Estimated by a model fitted to DFT

According to ML-predicted HSE06, interstitial H paired with the Mg_Si substitutional defect at nearest-neighbour distance in Si2N2O (space group Cmc21) (remark: shallow levels aren't counted) has a depth of the 0/-1 level below the CBM of 5.35 eV. According to ML-HSE06, a single Li atom replacing Al immediately neighbouring substitutional Zr on the Al site in α-Al2O3 (remark: shallow levels aren't counted) has an energy of the -1/-2 transition below the conduction band bottom of 0.97 eV. According to ML-estimated HSE06, one Re atom in place of a host Si atom with P substituting for Si as its nearest neighbour in diamond cubic Si (space group Fd-3m) (remark: shallow levels aren't counted) has a +2/+1 level below the conduction band minimum of 0.62 eV. At the ML-HSE06 level, C on O's site next to Sr on Hf's site in HfZrO4 (space group Pc) (an ordered alloy) (remark: shallow levels aren't counted) shows a +2/0 level below the conduction band minimum of 2.4 eV. According to ML-estimated HSE06, I substituting for Si next to O at an interstitial site in 4H-SiC (remark: shallow levels aren't counted) has a transition level below conduction band (+3/+1) of 2.57 eV. At the ML-predicted HSE06 level, strontium at a gallium site beside indium on the gallium site in zinc-blende GaAs (remark: shallow levels aren't counted) shows a depth of the +1/0 level below the CBM of 1.32 eV. At the ML-estimated HSE06 level, a nearest-neighbor pair of Ti on the Y site and S in place of one O atom in cubic Y2O3 (space group Ia-3) (remark: shallow levels aren't counted) shows an energy of the +3/+1 transition below the conduction band bottom of 4.08 eV. At the ML-HSE06 level, a nearest-neighbor pair of La on the Si site and a Be atom occupying a Si site in beta-Si3N4 (remark: shallow levels aren't counted) shows an energy of the -2/-3 transition below the conduction band bottom of 2.75 eV.